Estimated by a model fitted to DFT

Within ML-predicted r2SCAN+rVV10, Pmmn Ag$_3$Sn (001) with a P4/mmm FeNi (101) overlayer is found to have a work of separation of 2.6 J/m2.

Within ML-predicted r2SCAN+rVV10, Fm$\bar{3}$m KI (110) with a Pm$\bar{3}$m NbO (110) overlayer (remark: this method failed a lab check: work of separation) is found to have a work of separation of 0.5 J/m2.

Within ML-predicted r2SCAN+rVV10, P6$_3$/mcm Zr$_5$Si$_3$ (10$\bar{1}$0) with a Fm$\bar{3}$m Co$_2$FeSi (110) overlayer is found to have a work of separation of 3.9 J/m2.

Fm$\bar{3}$m Co (100) with a P4/mbm V$_3$B$_2$ (110) overlayer was studied in ML-predicted r2SCAN+rVV10, where its work of separation equals 5.8 J/m2.

Fm$\bar{3}$m LiH (100) with a Pnma LaScO$_3$ (100) overlayer was studied in ML-predicted r2SCAN+rVV10, where its work of separation equals 0.6 J/m2.

Fm$\bar{3}$m SrS (100) with a P6/mmm LaCu$_2$ (10$\bar{1}$1) overlayer was studied in ML-predicted r2SCAN+rVV10 (remark: this method failed a lab check: work of separation), where its work of separation equals 0.7 J/m2.

Within ML-predicted r2SCAN+rVV10, P6$_3$mc MgTe (10$\bar{1}$0) with a R$\bar{3}$c Al$_2$O$_3$ (01$\bar{1}$2) overlayer is found to have a work of separation of 0.7 J/m2.

Within ML-predicted r2SCAN+rVV10, I4/mcm BaTe$_2$ (100) with a Pm$\bar{3}$m HoHg (100) overlayer (remark: this method failed a lab check: work of separation) is found to have a work of separation of 2.2 J/m2.

Within ML-predicted r2SCAN+rVV10, P21/m Nb2Se3(10-1) on C2/m Pt3Si(10-1) is found to have a work of separation of 1 J/m2.

Within ML-predicted r2SCAN+rVV10, Fm$\bar{3}$m ScAs (100) with a Fd$\bar{3}$m LaRh$_2$ (100) overlayer is found to have a work of separation of 2.4 J/m2.

Pm-3m MgAg(111) on Fm-3m Ac(111) was studied in ML-predicted r2SCAN+rVV10, where its work of separation equals 1.9 J/m2.

Within ML-predicted r2SCAN+rVV10, P6/mmm NbAu$_2$ (10$\bar{1}$0) with a Fm$\bar{3}$m YB$_{12}$ (111) overlayer is found to have a work of separation of 6 J/m2.

Within ML-predicted r2SCAN+rVV10, P4/mmm NbIr (101) with a Fm$\bar{3}$m YSe (100) overlayer is found to have a work of separation of 2 J/m2.

Ni (111) on top of Li-terminated γ-LiAlO2-type LiAlO$_2$ (101) was studied in ML-predicted r2SCAN+rVV10 (remark: this method failed a lab check: a work of adhesion's change between two substrates), where its work of separation equals 0.8 J/m2.

Within ML-predicted r2SCAN+rVV10, P63/mmc Ru(0001) on I4/mmm Ba4Sb2O(101) (remark: this method failed a lab check: work of separation) is found to have a work of separation of 1.7 J/m2.

Within ML-predicted r2SCAN+rVV10, Pm$\bar{3}$m TiRe (100) with a Pm$\bar{3}$m AuZn (111) overlayer is found to have a work of separation of 3.5 J/m2.

Within ML-predicted r2SCAN+rVV10, R$\bar{3}$ NaBiO$_3$ (0001) with a R32 Ni$_3$S$_2$ (10$\bar{1}$1) overlayer (remark: this method failed a lab check: work of separation) is found to have a work of separation of 0.8 J/m2.

Within ML-predicted r2SCAN+rVV10, Fmmm Cs$_2$P$_3$ (001) with a Pm$\bar{3}$m PaIr$_3$ (110) overlayer (remark: this method failed a lab check: work of separation) is found to have a work of separation of 0.6 J/m2.

Within ML-predicted r2SCAN+rVV10, P2/c GdTaO$_4$ (001) with a Pm$\bar{3}$n Nb$_3$Te (111) overlayer (remark: this method failed a lab check: work of separation) is found to have a work of separation of 1.9 J/m2.

Pnma BaI$_2$ (001) with a P6$_3$mc Ru$_7$B$_3$ (10$\bar{1}$0) overlayer was studied in ML-predicted r2SCAN+rVV10 (remark: this method failed a lab check: work of separation), where its work of separation equals 1.1 J/m2.

Fm-3m Rh(100) on P42/mnm CrO2(100) was studied in ML-predicted r2SCAN+rVV10, where its work of separation equals 2.2 J/m2.

Within ML-predicted r2SCAN+rVV10, R-3m PtCoO2(0001) on I4/mcm Ta2Si(211) is found to have a work of separation of 6.8 J/m2.

Within ML-predicted r2SCAN+rVV10, I4/mcm Fe2B(101) on P63/mmc CuS(0001) is found to have a work of separation of 2.3 J/m2.

P6$_3$mc InN (11$\bar{2}$0) with a P$\bar{6}$m2 NbN (10$\bar{1}$0) overlayer was studied in ML-predicted r2SCAN+rVV10 (remark: this method failed a lab check: work of separation), where its work of separation equals 1.1 J/m2.